Output of a DFT surrogate for real and hypothetical materials

hexagonal tungsten diselenide (0001) covered by cubic platinum(100) | ML-r2SCAN+rVV10 (remark: this method failed a lab check) | separation work 1.19 J/m2